Surrogate-model predictions

crystal & functional & remark & work of separation [J/m2] \\
\hline
rhombohedral Y2C (10-14) deposited on C40 TaGe2 (10-11) & ML-predicted r2SCAN+rVV10 & - & 2.8 \\
tetragonal W2B (001) deposited on cubic YN (100) & ML-predicted r2SCAN+rVV10 & this method failed a lab check: work of separation & 2.7 \\
orthorhombic TlAgTe (101) deposited on monoclinic As2Te3 (100) & ML-predicted r2SCAN+rVV10 & - & 0.3 \\
cubic TbHg (110) deposited on cubic AlP (100) & ML-predicted r2SCAN+rVV10 & this method failed a lab check: work of separation & 2.1 \\
orthorhombic CoGe2 (201) deposited on tetragonal SrMoO4 (001) & ML-predicted r2SCAN+rVV10 & this method failed a lab check: work of separation & 0.5 \\
orthorhombic NiGe (101) deposited on trigonal HfTe2 (0001) & ML-predicted r2SCAN+rVV10 & - & 0.9 \\
P4/nmm PbClF(001) on P42/mnm MgF2(100) & ML-predicted r2SCAN+rVV10 & - & 0.2 \\
I41/amd Zr9S2(001) on F-43m Li2AgSb(100) & ML-predicted r2SCAN+rVV10 & this method failed a lab check: work of separation & 2.4 \\